Estimates for ideal, clean interfaces

formula; functional; remark; work of separation [J/m²]
Pa-3 PdSb2(100) on Im-3m Ta(100); ML-r²SCAN+rVV10; -; 3.04
Im-3m Nb(110)/P6/mmm ZrB2(0001) interface; ML-r²SCAN+rVV10; -; 5.92
Fm-3m Rb2O(111) on P-4m2 InGaAs2(100) [zincblende (110)]; ML-r²SCAN+rVV10; -; 0.39
I41md TaP(001) on Pm-3m KMgH3(110); ML-r²SCAN+rVV10; this method failed a lab check: work of separation; 2.52
P63/mmc Mg(10-11)/P6/mmm CoSn(10-10) interface; ML-r²SCAN+rVV10; -; 2.08
C2/m Ni3Sn4(100)/Pnma Ru2Si(001) interface; ML-r²SCAN+rVV10; -; 3.52
Pm-3n Nb3Sn(100)/Fm-3m LuN(100) interface; ML-r²SCAN+rVV10; this method failed a lab check: work of separation; 2.1
Pm-3m TiRu(110) on P42/mnm TiO2(110); ML-r²SCAN+rVV10; this method failed a lab check: work of separation; 2.64
Cmcm VB(010)/Cmcm ZrSi2(010) interface; ML-r²SCAN+rVV10; -; 4.85
Pmmn Cu3Al(021) on P63mc GaN(10-10); ML-r²SCAN+rVV10; this method failed a lab check: work of separation; 1.91
OsB2(110) covered by Ag(001); ML-r²SCAN+rVV10; this method has passed no lab check, and failed one on pairs that react; 2.46
P-3m1 Sc2C(01-11)/P-3m1 SrMg2As2(10-11) interface; ML-r²SCAN+rVV10; this method failed a lab check: work of separation; 1.04
TiN(001) on TaN-ended Ta2N(10−11) (ε-Fe2N structure); ML-r²SCAN+rVV10; this method has passed no lab check, and failed one on pairs that react; 1.82
I4/mcm TiSb2(101) on Pnma NiGe(001); ML-r²SCAN+rVV10; -; 1.83
Pm-3m Pd3Sn(110)/P41212 SiO2(100) interface; ML-r²SCAN+rVV10; this method failed a lab check: work of separation; 1.93
MgF2(110) covered by Ba(110); ML-r²SCAN+rVV10; this method failed a lab check: a work of adhesion's change between two substrates; 0.57